Estimated by a model fitted to DFT

formula, system, method, migration barrier [eV]
θ-aluminium oxide, "migration of the antimony interstitial, q=0", surrogate HSE06, 0.29